Machine-learning estimates, not calculations

formula  method  remark  W_sep [J/m²]
rhombohedral Ti5Al2C3 (0001) on tetragonal Pd4S (001)  surrogate r2SCAN+rVV10  -  5.22
tetragonal YB4 (100) on tetragonal V3B2 (100)  surrogate r2SCAN+rVV10  -  3.55
cubic Pt (111) on cubic Nb3Ge (100)  surrogate r2SCAN+rVV10  -  5.3
orthorhombic Co2Si (001) on rhombohedral KDyS2 (10-14)  surrogate r2SCAN+rVV10  this method failed a lab check: work of separation  1.19